This document contains no calculations or measurements, only machine-learned estimates of what each named method would give. Some random noise has been added.

The relaxed work of separation that ML-r2SCAN+rVV10 assigns to Cu(001) in contact with Sr-ended cubic perovskite-type SrMoO3(001) across an interface containing 3.8e14 S atoms per square centimetre (remark: this method has passed no lab check, and failed one on pairs that react) is 1.2 J/m².
The ML-r2SCAN+rVV10 data give the work of separation for an interface holding C at a dose of 5.7e14 cm^-2 between Cu(001) and ZrO2-ended BaZrO3(001) (cubic perovskite structure) (remark: this method failed a lab check: a work of adhesion's change between two substrates) as 0.8 J/m².
The predicted relaxed interfacial work of separation for ZrO2(-111) (baddeleyite structure) coated with Re(0001), with B at a coverage of 0.89 ML at the boundary (remark: this method failed a lab check: a work of adhesion's change between two substrates), using ML-r2SCAN+rVV10, is about 1.0 J/m².
The relaxed separation work (lower of the values for leaving the impurity on the film or on the substrate) for Cu(111)/B-ended ZrB2(0001) (aluminium diboride structure) with Cr at 0.58 monolayer coverage between film and substrate (remark: this method has passed no lab check, and failed one on pairs that react), according to ML-r2SCAN+rVV10, is 4.24 J/m².
Checked the ML-r2SCAN separation energy per unit area (after relaxation, impurity kept on the side that minimizes the energy) for the Nb(110)/zircon-type HfSiO4(101) stack with a sheet density of 1.1e15 H atoms per cm² between the layers (remark: not checked against measurements) and got about 0.8 J/m2.
Q: What is the ML-r2SCAN relaxed interfacial work of separation for the Ag(001)/rock salt-type ZrN(001) stack with 3.8 atoms of H per square nanometre between the layers (remark: not checked against measurements)? A: 1.18 J/m2.
The table lists the ML-r2SCAN work of adhesion (energy per area to part the interface into relaxed surfaces, leaving the impurity where the energy is lower) for an overlayer of Cr(110) on tetragonal zirconia-type HfO2(101) with 0.39 ML of Mn at the buried interface (remark: not checked against measurements) as 1.3 J/m².
As for the Ti(0001)/NbO(110) (niobium monoxide structure) interface with 4.7 atoms/nm² of H (remark: not checked against measurements), the relaxed separation energy per unit area with ML-r2SCAN comes out at about 4.04 J/m².
In ML-r2SCAN, the work of separation associated with Pd(001) on rutile-type SnO2(101) with 3.7e14 C atoms per square centimetre where the two meet (remark: not checked against measurements) is 0.9 J/m².
